Estimates, from a fitted model

# ML-estimated bulk modulus [GPa]; ML-estimated formation enthalpy [eV/atom]
B₄N is 210, -0.45
BaMnZr₃O₈.₉₁Te₀.₀₉ is 150, -3.35
NbTiVZr is 120, -0.03
Eu₀.₇₉Sc₀.₂₁ is 14, -0.07
Zr₂.₆₆Ni₂Sn₀.₃₄ is 130, -0.54
Eu5Ge3 is 39, -0.81
SrLu2O4 is 130, -3.66
CdEu₂Sb₂ is 41, -0.97
MnSb₂ is 49, -0.13
Ni₄Sb₁₀.₀₇Sn₁.₉₃ is 80, -0.20
Sb₀.₈As₀.₂ is 42, -0.03
B₃GaN₄ is 270, -1.08
Cl₁₁Cs₃Si₂ is 10, -1.88
CNi₃Pb is 160, 0.05
Fe₀.₈₆Ni₀.₁₄ is 150, 0.00
MgSb₂Sn is 44, -0.21